Estimated by a model fitted to DFT

At the ML-estimated HSE06 level, a complex of the Sr-on-Ga substitution and S occupying one O site at nearest-neighbour separation in monoclinic Ga2O3 shows a binding energy associated with S_O(+2) + Sr_Ga(-1) → S_O–Sr_Ga(+1) of 1.1 eV.

At the ML-HSE06 level, the nearest-neighbour pair of substitutional F on the O site and an interstitial Na atom in HfZrO4 in Pc (an ordered alloy) shows a binding energy when E_F lies at the conduction band's bottom of 0.78 eV.

At the ML-estimated HSE06 level, a nearest-neighbor pair of substitutional Ti on the Zn sublattice and Ni substituting for Zn in wurtzite ZnO shows a binding energy (positive if they attract) (between neutral defects) of 0.02 eV.

At the ML-HSE06 level, the Ti-on-B substitution adjacent to Si occupying one B site in zinc-blende BAs shows an energy gain upon Si_B(+1) + Ti_B(0) → Si_B–Ti_B(+1) of 0.06 eV.

According to ML-HSE06, the C-on-Ga substitution adjacent to Se substituting for As in zinc-blende GaAs in F-43m has a binding energy for all-neutral constituents of 1.08 eV.

At the ML-predicted HSE06 level, a complex of La substituting for O and the V_Al defect at nearest-neighbour separation in rhombohedral LaAlO3 in R-3c shows a binding energy of the complex formed via La_O(+5) + v_Al(-1) → La_O–v_Al(+4) of 5.83 eV.

At the ML-estimated HSE06 level, As substituting for Ce paired with Y in place of one Ce atom in cubic CeO2 shows a binding energy with pair and constituents neutral of 2.57 eV.

At the surrogate HSE06 level, the Cl_O-H_i complex in rock-salt MgO shows a binding energy (positive if they attract) (Cl_O(+1) + H_i(-1) → Cl_O–H_i(0)) of 0.79 eV.

According to estimated HSE06, B on C's site next to Sb on Si's site in 4H-SiC has a binding energy for all-neutral constituents of 3.57 eV.

At the ML-predicted HSE06 level, a Nb atom occupying a Si site next to a Zn_Si substitution in Si-I shows a charge-neutral pair binding energy of 1.83 eV.

According to surrogate HSE06, interstitial Cl next to interstitial Cl in wurtzite BeO has a fixed-charge binding energy for Cl_i(+1) + Cl_i(+1) → Cl_i–Cl_i(+2) of 0.02 eV.

According to estimated HSE06, Ge on the C sublattice directly beside one Co atom in an interstitial position in C in Fd-3m has a binding energy associated with Ge_C(0) + Co_i(-1) → Ge_C–Co_i(-1) of 0.69 eV.

At the ML-estimated HSE06 level, silicon at a titanium site paired with titanium in place of one oxygen atom in rutile TiO2 in P42/mnm shows a complex binding energy for total charge +1 of 0.9 eV.

According to surrogate HSE06, the nearest-neighbour pair of Nb substituting for Mo and a vacant Mo site in 2H-MoS2 in P63/mmc has a binding energy in the neutral charge state of 0.34 eV.

According to ML-predicted HSE06, substitutional Te on the O site and one Zr atom in place of a host Si atom on neighbouring sites in quartz (SiO2) in P3221 has a binding energy (positive if they attract) (Te_O(-1) + Zr_Si(0) → Te_O–Zr_Si(-1)) of 1.02 eV.

According to ML-estimated HSE06, substitutional tungsten on the hafnium sublattice paired with tungsten substituting for hafnium in monoclinic HfO2 has an energy gain upon W_Hf(-1) + W_Hf(-1) + e⁻ → W_Hf–W_Hf(-3) of 0.33 eV.